Estimates, from a fitted model

ML-estimated formation enthalpy [eV per atom]
Cl6K2Ni, -1.42
Cu2Tb2O5, -2.52
BaNaN, -0.36
BrO3 (space group Fdd2), 0.03
HfLi0.056K0.504, 0.08
Ag12P4S13, -0.24
Cs3Gd3Sb4Se12, -1.16
LaSe4As, -0.98
Pt2Ge (space group I4/mmm), -0.38
Ir2CoS6 (space group #136), -0.50
Ce2NiN3, -1.41
SrI2(H2S)2, -0.79
ReHO4 (space group I41/a), -1.43
BiNaCs6Ge3Cl22, -1.64
Mo7V, -0.07
AuCsBr4, -0.88